Estimates, from a fitted model

compound | ML-estimated unit-cell parameter c [nm]
Eu0.71K0.29Mn2As2 (P-3m1) is 0.99
Al0.17As1.59S0.39Zr0.83 (P4/nmm) is 0.95
RbErSe2O9 (P3121) is 1.14
K2BeSnTe4 (I-42m) is 0.74
TaAlV (I4/mmm) is 0.95
Fe0.53Co0.47NiGe (P63/mmc) is 0.57
Tb2Pd2Sn (P4/mbm) is 0.335
ordered Rb1.5K0.5MoO4 (P-3m1) is 0.93
Ba3Ta2Zn0.9Cd0.1O9 (P-3m1) is 0.74
CeSi2Pd3 (P6/mmm) is 0.53
Fe0.8Sn0.2Te (R3m) is 1.27
Sr4Nd2Pb2O9 (P-4n2) is 0.89
Ni5CuSn3 (P63/mcm) is 0.69
Ce0.98Ho0.02MgTl (P-62m) is 0.468
Ho20Rh11 (R-3) is 0.78
LiInBr4 (P32) is 1.13
BI3O12 (P63/m) is 0.67
Pr3Sb2O6 (I4/mmm) is 1.59
Ca(PC)2 (I4/mcm) is 1.03
C2MgSn3 (P63/mmc) is 1.47
Ti0.94Hf0.06Ni1.52Al5 (I4/mmm) is 1.36
K3Cr2Cl9 (P63/mmc) is 1.31
NdSi0.04B3.96Ir4 (P42/n) is 0.493
Zn3MgTa2O9 (P-3m1) is 1.02